Estimates for ideal, clean interfaces

Within surrogate r²SCAN+rVV10, Cu3Au (110) grown on rhombohedral GeTe (11-20) (remark: this method failed a lab check: work of separation) is found to have an interfacial work of separation of 1.58 J/m². Within surrogate r²SCAN+rVV10, Au (111) grown on Sc3InN (110) is found to have an interfacial work of separation of 2.84 J/m². Within surrogate r²SCAN+rVV10, CuAu (110) grown on HfGe2 (010) is found to have an interfacial work of separation of 2.76 J/m². Within surrogate r²SCAN+rVV10, I4/mmm Ba2SnO4(001) on I41/a BaWO4(001) is found to have an interfacial work of separation of 0.58 J/m². Within surrogate r²SCAN+rVV10, YSe (100) grown on BP (100) (remark: this method failed a lab check: work of separation) is found to have an interfacial work of separation of 1.67 J/m². Ce(001) on C(111) (diamond structure) was studied in surrogate r²SCAN+rVV10 (remark: this method failed its lab check), where its interfacial work of separation equals 2.12 J/m². Within surrogate r²SCAN+rVV10, Co2MnAl (100) grown on Ti (10-11) is found to have an interfacial work of separation of 4.98 J/m². SnO2 (110) grown on BP (110) was studied in surrogate r²SCAN+rVV10, where its interfacial work of separation equals 1.54 J/m². YMg (110) grown on GdNbO4 (010) was studied in surrogate r²SCAN+rVV10 (remark: this method failed a lab check: work of separation), where its interfacial work of separation equals 1.6 J/m². Within surrogate r²SCAN+rVV10, Pm-3m CuAu3(100) on P63/mmc BaAgP(10-10) (remark: this method failed a lab check: work of separation) is found to have an interfacial work of separation of 2 J/m². Within surrogate r²SCAN+rVV10, Pcca BiGaO3(100) on Pbcm TlF(100) is found to have an interfacial work of separation of 0.34 J/m². Within surrogate r²SCAN+rVV10, W5Si3 (100) grown on MgWO4 (010) (remark: this method failed a lab check: work of separation) is found to have an interfacial work of separation of 1.36 J/m².